Surrogate-model predictions

When Si on the Ga site complexed with Zr on the In site in InGaZnO4 (space group P2/m) (ordered arrangement of the alloy atoms) is calculated with ML-estimated HSE06 hybrid DFT, the pairing energy for neutral pair from neutral constituents (energy released on pairing) is -0.16 eV.